Machine-learning estimates, not calculations

At the ML-estimated r²SCAN+rVV10 level, P63/mmc Sr(10-11) on P4/mbm Ta3B2(110) shows a separation work of 2.3 J/m².
At the ML-estimated r²SCAN+rVV10 level, a film of Co2Si(100) [Pnma] on AuZn(100) [Pm-3m] shows a separation work of 3.7 J/m².
At the ML-estimated r²SCAN+rVV10 level, a film of Ru(10-10) [P6_3/mmc] on MoTe2(0001) [P6_3/mmc] (remark: this method failed a lab check: work of separation) shows a separation work of 1.7 J/m².
At the ML-estimated r²SCAN+rVV10 level, a film of LiTl(100) [Pm-3m] on LuMg(110) [Pm-3m] shows a separation work of 1.8 J/m².
At the ML-estimated r²SCAN+rVV10 level, Fm-3m LaSb(100) on F-43m DyNiSb(110) (remark: this method failed a lab check: work of separation) shows a separation work of 1.3 J/m².
At the ML-estimated r²SCAN+rVV10 level, a film of Bi2GeTe4(0001) [R-3m] on MoSe2(0001) [P6_3/mmc] shows a separation work of 0.3 J/m².
At the ML-estimated r²SCAN+rVV10 level, a film of TaIr3(100) [Pm-3m] on Ti(10-10) [P6_3/mmc] shows a separation work of 6 J/m².
According to ML-estimated r²SCAN+rVV10, a film of TaSi2(10-10) [P6_422] on Sr4As2O(001) [I4/mmm] (remark: this method failed a lab check: work of separation) has a separation work of 1.7 J/m².
According to ML-estimated r²SCAN+rVV10, a film of Hf5Ge3(10-10) [P6_3/mcm] on Bi2GeO5(110) [Cmc2_1] (remark: this method failed a lab check: work of separation) has a separation work of 3.6 J/m².
At the ML-estimated r²SCAN+rVV10 level, a film of HoHg(111) [Pm-3m] on CoGa3(111) [P4_2/mnm] shows a separation work of 2.7 J/m².
According to ML-estimated r²SCAN+rVV10, a film of SiGe(110) [F-43m] on CaSnO3(10-14) [R-3] has a separation work of 2.1 J/m².
At the ML-estimated r²SCAN+rVV10 level, a film of TbMg(100) [Pm-3m] on Ca3AsN(100) [Pnma] (remark: this method failed a lab check: work of separation) shows a separation work of 1.4 J/m².
At the ML-estimated r²SCAN+rVV10 level, a film of Rb2HgO2(101) [I4/mmm] on CaMg2Bi2(0001) [P-3m1] shows a separation work of 0.8 J/m².
At the ML-estimated r²SCAN+rVV10 level, a film of ZrB2(10-11) [P6/mmm] on TiIr3(110) [Pm-3m] shows a separation work of 4.8 J/m².
According to ML-estimated r²SCAN+rVV10, a film of YPo(100) [Fm-3m] on Ti2AlC(0001) [P6_3/mmc] has a separation work of 2 J/m².
According to ML-estimated r²SCAN+rVV10, a film of V3S(101) [I-42m] on PaN(111) [Fm-3m] has a separation work of 3.5 J/m².
At the ML-estimated r²SCAN+rVV10 level, P-421c Pd4S(100) on P4/nmm SnO(001) (remark: this method failed a lab check: work of separation) shows a separation work of 2 J/m².
According to ML-estimated r²SCAN+rVV10, a film of KO(010) [Cmce] on BP(100) [F-43m] has a separation work of 3.3 J/m².
According to ML-estimated r²SCAN+rVV10, P63/mmc LiO(0001) on F-43m DyNiSb(110) has a separation work of 3.1 J/m².
At the ML-estimated r²SCAN+rVV10 level, a film of TiB2(10-11) [P6/mmm] on LaZn(110) [Pm-3m] shows a separation work of 2.7 J/m².
According to ML-estimated r²SCAN+rVV10, a film of CrB4(100) [Pnnm] on MnPd(001) [P4/mmm] has a separation work of 5.4 J/m².
At the ML-estimated r²SCAN+rVV10 level, P63mc MoN(10-11) on P-6m2 WC(10-10) shows a separation work of 4.3 J/m².
According to ML-estimated r²SCAN+rVV10, V(110) on RhSi(001) (FeSi structure) (remark: this method has passed no lab check, and failed one on pairs that react) has an ideal work of separation (W_sep) of 4.4 J/m².
At the ML-estimated r²SCAN+rVV10 level, a film of CaIr2P2(0001) [P3_221] on MoS2(0001) [R3m] shows a separation work of 0.7 J/m².
At the ML-estimated r²SCAN+rVV10 level, I41/amd Sn(100) on C2/m Gd3BiO3(001) (remark: this method failed a lab check: work of separation) shows a separation work of 0.9 J/m².
At the ML-estimated r²SCAN+rVV10 level, Nb2C(01−11) (anti-CdI2 structure) covered by Pd(001) (remark: this method has passed no lab check, and failed one on pairs that react) shows an ideal work of separation (W_sep) of 4.2 J/m².
At the ML-estimated r²SCAN+rVV10 level, a film of SrS(100) [Fm-3m] on Tl2PtCl6(100) [Fm-3m] shows a separation work of 0.3 J/m².
According to ML-estimated r²SCAN+rVV10, a film of BiF3(010) [Pnma] on ScN(100) [Fm-3m] has a separation work of 0.8 J/m².
At the ML-estimated r²SCAN+rVV10 level, a film of GeTe(11-20) [R3m] on KTbS2(10-14) [R-3m] shows a separation work of 0.4 J/m².
At the ML-estimated r²SCAN+rVV10 level, a film of Ti3Al(0001) [P6_3/mmc] on CuTe(001) [Pmmn] shows a separation work of 1.8 J/m².
At the ML-estimated r²SCAN+rVV10 level, Fm-3m VH2(111) on Fd-3m PrPt2(110) shows a separation work of 2.4 J/m².
According to ML-estimated r²SCAN+rVV10, a film of Sr(0001) [P6_3/mmc] on Co2AlSi2(0001) [P-3m1] has a separation work of 2.1 J/m².